Values estimated by a neural network for materials that may not exist (not first-principles results):

According to an ML model of a dielectric-dependent hybrid + spin-orbit coupling, β-In0.25Ga1.75O3/β-Al1.5In0.5O3 on β-Al1.25Ga0.75O3(001) (remark: this method failed a lab check) has an electron barrier from the first layer into the second of 0.99 eV. At the ML-DFT-r2SCAN level, a dilute Co solute in Ta (Im-3m) shows a heat of solution from its element of 0.29 eV. At the ML-r2SCAN+rVV10 level, a-NbHfTaO$_{x}$ (Nb:Hf:Ta = 60:32:8) (remark: a learned potential made the glass) shows a Young's modulus of 87 GPa. At the ML-r2SCAN+rVV10 level, P42/nmc Nb4O5(201) on Pnma BiF3(100) (remark: this method failed a lab check) shows a work of separation of 1.73 J/m².